Properties predicted by machine learning for known or invented materials (not first-principles results).

Compound	Symmetry	Case	Theory	Remark	Result
amorphous Si66Fe34 oxide	-	-	ML-r2SCAN	a learned potential made the glass	static dielectric constant 5.51
melt-quenched amorphous S0.47Te0.41As0.12	-	-	ML-r2SCAN	a learned potential made the glass	static dielectric constant 19.5
P-6m2 WC(10-10) on P-3m1 Si2As2S5(0001)	-	-	ML-r²SCAN+rVV10	this method failed a lab check	work of separation 0.43 J/m²
melt-quenched amorphous Ta0.42Si0.41Hf0.17O2.21	-	-	ML-r²SCAN+rVV10	a learned potential made the glass	density 5.55 g/cm³
Ba2FeWO6	Fm-3m	(111) surface, from the bulk band edges	ML-HSE06	-	ionization energy 3.64 eV
AlGaP (Al content 93.75%)/SiGe (Ge content 50%) heterostructure grown on Si(001)	-	-	ML-HSE06+SOC	this method failed a lab check	electron barrier from the first layer into the second 0.23 eV
1L MoSSe (S side down) in contact with ZrSiTe	-	-	ML-r²SCAN+rVV10	-	unrelaxed work of separation 0.29 J/m²
GaInCaO4	R3m, No. 160	-	ML-r2SCAN	-	electronic permittivity 3.66
HfNa2Te3	Imm2, No. 44	iridium-for-tellurium substitution, at the allowed chemical potentials that minimize its formation energy	ML-r²SCAN+rVV10 with HSE06 band edges	further charges may be stable	formation energy with Fermi level in mid gap 2.24 eV
I41/amd TiO2(101) on R3c BiFeO3(11-20)	-	-	ML-r²SCAN+rVV10 with HSE06 band edges	-	valence offset (film less substrate) -0.82 eV
amorphous TaO1.82N0.45/4H-SiC insulator-semiconductor interface	-	-	ML-r²SCAN with hybrid band edges	a learned potential made the glass; this method failed a lab check	electron barrier -0.08 eV
MnRh3Ge2	P63/mmc	-	ML-r²SCAN, quasi-harmonic to first order	-	mean linear thermal expansion at 300 K by r2SCAN 11.8 10⁻⁶/K
In0.3125Al0.6875As0.5625Sb0.4375/AlAsSb (Sb content 87.5%) heterostructure grown on In0.125Al0.875Sb(110)	-	-	ML-HSE06+SOC	this method failed a lab check	electron barrier from the first layer into the second 0.60 eV
melt-quenched amorphous Se0.39Ge0.34As0.19Si0.08	-	-	ML-r²SCAN+D3	a learned potential made the glass	formation energy -0.10 eV/atom
Np2OBr8	Immm, No. 71	-	ML-r²SCAN+rVV10	-	energy of formation -1.53 eV/atom
(103)-oriented Ca2Na3NO6 surface	Fddd, No. 70	from the bulk band edges	ML-r2SCAN	-	ionization energy 4.26 eV